Estimates, from a fitted model

For each compound: ML-estimated band gap [eV]; ML-estimated heat conductivity [W/(cm K)]
Ca2MnMoO6 = 1.48, 0.0228
monoclinic RuTe3 [C2/m] = 0.26, 0.053
Rb0.5K0.5Cu2BiS3 = 1.23, 0.00453
Mg0.31Cu0.38Ba0.0775Ag0.2325F2 = 3.03, 0.0183
Si0.03SSn0.97 = 1.18, 0.0121
Al2Se2.85O0.15 = 3.16, 0.0159
DyAl3Te6 = 1.31, 0.0091
Ba3Ti2O5F4 = 3.60, 0.0189
Cs2RbInCl6 = 4.88, 0.0060
ErBrO = 5.59, 0.0373
LiSb3F10 = 5.20, 0.0086
InCuSe1.66S0.34 = 1.02, 0.0266
Ta0.05V0.95S1.043 = 0.23, 0.053
Tl2Te5 = 0.59, 0.0053
Mg0.9Ni0.1O [P63mc] = 5.05, 0.108
YbO12 = 2.42, 0.0174
Ca4EuBi3Te10 = 0.57, 0.0072
Cd3Bi2(SCl4)2 = 3.14, 0.0054
monoclinic H3C2BrO [P21/c] = 4.17, 0.0158
ZnInSiN3 = 2.88, 0.120
monoclinic H8C3N5Cl3O [C2/c] = 5.08, 0.0140
Rb3ReO4Cl = 3.67, 0.0101
K1.99Rb0.01Hg3Ge2S8 = 2.69, 0.0059
Nb2Tl3AgSe12 = 1.00, 0.0059